Formula  Symmetry  Case  Functional  Result
(210) ZrB surface  Pnma, No. 62  -  ML-BEEF-vdW, on RPBE's structures  adsorption energy of O by BEEF-vdW -2.60 eV
HfCoB4  Pmma  (001) surface  ML-r2SCAN meta-GGA  adsorption energy of O by r2SCAN -1.15 eV
V9GaSn2  P-3c1  (01-13) surface  ML-RPBE  adsorption energy of O by RPBE -2.57 eV
(10-10) Mn27Ga13Co3Cu9Ni12 surface  P63mc, No. 186  -  ML-RPBE  adsorption energy of H by RPBE -0.48 eV
(001) EuPd2Bi2 surface  P4/nmm, No. 129  -  ML-RPBE  adsorption energy of COOH by RPBE -0.48 eV
Ti2Rh2In  P4/mbm  (201) surface  ML-RPBE  adsorption energy of C by RPBE 2.10 eV
(111) Ni2GaSi3 surface  Pn-3m, No. 224  -  an ML model of the study of adsorption in HSE06+D4 (starting from r2SCAN's structures)  adsorption energy of H by HSE06+D4 -0.27 eV
(001) ZrSc2N surface  P4/nmm, No. 129  -  ML-r2SCAN meta-GGA  adsorption energy of OH by r2SCAN -2.20 eV
(110) HfTi2RuO8 surface  Cmmm, No. 65  -  ML-RPBE  adsorption energy of CO by RPBE -0.87 eV
(100) SrAg2Zn surface  Pnma, No. 62  -  an ML model of the study of adsorption in HSE06+D4 (starting from r2SCAN's structures)  adsorption energy of H by HSE06+D4 -0.27 eV
(001) Hf5Ge4 surface  I4/m, No. 87  -  ML-r2SCAN meta-GGA  adsorption energy of Cl by r2SCAN -2.74 eV
(112) LaCo2SiN surface  Cmcm, No. 63  -  ML-RPBE  adsorption energy of H by RPBE -0.77 eV